A fitted model's guesses for known or invented materials (not calculations).

Within ML-r²SCAN+rVV10 with HSE06 band edges, a TiN (100) contact to ML ZrNCl (remark: this method failed a lab check) is found to have a ΦBn of -0.04 eV.

LaSeF (10-10) [P6₃/mmc] on TaN (100) [Fm-3m], lattice match 2 was studied in ML-r²SCAN+rVV10 (remark: this method failed a lab check), where its interfacial work of separation equals 0.83 J m⁻².

Within ML-r²SCAN+U, Zn₁₅Ni₁₃Ga₂O₃₂H₂ [Cm, monoclinic] is found to have a bulk modulus of 178 GPa.

Within ML-r2SCAN, C₈H₁₄NO₇V [P-1, triclinic] is found to have a r2SCAN-calculated ε_inf of 2.83.

Within ML-RPBE, Ag₇Ru₁₂Pd₁₂Ir(111) [Pm-3m, cubic] is found to have a hydrogen adsorption energy calculated with the RPBE functional of -0.41 eV.

amorphous Ge9Te18Se73 was studied in ML-r2SCAN (remark: a learned potential made the glass), where its static dielectric constant ε0 equals 12.5.

WIr3 on H-terminated diamond(111) was studied in ML-r2SCAN, where its interfacial energy γ equals 1.97 J m⁻².

Within ML-r²SCAN+rVV10, a VN (100) contact to ML MoS₂ is found to have an ideal work of separation (unrelaxed) of 0.68 J m⁻².

Within ML-r2SCAN, the (100) surface of Co3NiIr5 [I4mm] is found to have an E_ads(O) from r2SCAN of -0.14 eV.

Within ML-r2SCAN, Zn₂Li₂SiSe₃S₂ [P1, triclinic] is found to have a bulk modulus of 44.4 GPa.

Within ML-r²SCAN with hybrid band edges, the SiGe/a-Ti₀.₈Si₀.₂O₂ interface (remark: a learned potential made the glass; this method failed a lab check) is found to have a conduction band discontinuity (Ti₀.₈Si₀.₂O₂ relative to SiGe) of 0.74 eV.

monolayer BiOI on AuIn2(111) was studied in ML-r²SCAN+rVV10 with HSE06 band edges (remark: this method failed a lab check), where its ΦBn equals -0.44 eV.

Within ML-r2SCAN, Hf₆BaCsN₉ [P312, trigonal] is found to have a G of 69 GPa.

Within ML-r2SCAN, InMo₂TiC₂ [P6₃/mmc, hexagonal] is found to have a ρ(300 K) of 50 μΩ·cm.

Within ML-r²SCAN+rVV10 with HSE06 band edges, a Bi (0001)/Li₃PO₄ (110) stack is found to have a ΦBn of 5.10 eV.

Sc₁₀O₁₅H₂Br₂ [C2, monoclinic] was studied in ML-r²SCAN+U+rVV10, where its bulk modulus equals 73 GPa.